SnS (P$\bar{6}$m2), interstitial sulfur ($\mathrm{S_{i}}$) diffusion, path: the easiest
functional: ML-r2SCAN on a learned potential's paths
migration barrier: 0.44 eV

Os$_2$Sr$_3$O$_{10}$ (C2/m), interstitial osmium ($\mathrm{Os_{i}}$) diffusion, ion charge: 1, path: the easiest
functional: ML-r2SCAN on a learned potential's paths
migration barrier: 1.14 eV

Ga$_6$Mg$_5$O$_{14}$ (Cmc2$_1$), interstitial gallium ($\mathrm{Ga_{i}}$) diffusion, ion charge: -1, path: the easiest
functional: ML-r2SCAN on a learned potential's paths
migration barrier: 1.14 eV

Sc$_2$NSe (P6$_3$/mmc), $\mathrm{v_{N}}$ migration, path: the easiest
functional: ML-r2SCAN on a learned potential's paths
migration barrier: 2.86 eV

ordered Sn$_{0.5}$Ge$_{0.5}$Cl$_2$ (C2/m), $\mathrm{v_{Cl}}$ migration, ion charge: -1, path: the easiest
functional: ML-HSE06 on a learned potential's paths
migration barrier: 0.34 eV

Dy$_5$O$_{10}$Se$_2$Cl$_3$ (C2/m), interstitial chlorine ($\mathrm{Cl_{i}}$) diffusion, ion charge: -1, path: the easiest
functional: ML-HSE06 on a learned potential's paths
migration barrier: 0.69 eV

Nb$_3$C$_2$ (Fddd), interstitial niobium ($\mathrm{Nb_{i}}$) diffusion, path: the easiest
functional: ML-r2SCAN on a learned potential's paths
migration barrier: 1.02 eV

Cs3NaS2 (P21/m), S migration by the vacancy mechanism, charge: -2, path: the easiest
functional: ML-HSE06 on a learned potential's paths
migration barrier: 0.95 eV

NaPr$_2$S$_2$O$_8$F$_3$ (P2$_1$/c), $\mathrm{v_{F}}$ migration, ion charge: -1, path: the easiest
functional: ML-HSE06 on a learned potential's paths
migration barrier: 0.76 eV

CuTiO3 (R-3), Cu migration by the vacancy mechanism, charge: 1, path: the easiest
functional: ML-HSE06 on a learned potential's paths
migration barrier: 1.11 eV

GaB$_{26}$As$_{27}$ (C2), interstitial gallium ($\mathrm{Ga_{i}}$) diffusion, ion charge: 3, path: the easiest
functional: ML-r2SCAN on a learned potential's paths
migration barrier: 0.81 eV

NaLiNb2O4 (P-3m1), O migration by the vacancy mechanism, charge: -2, path: the easiest
functional: ML-HSE06 on a learned potential's paths
migration barrier: 1.71 eV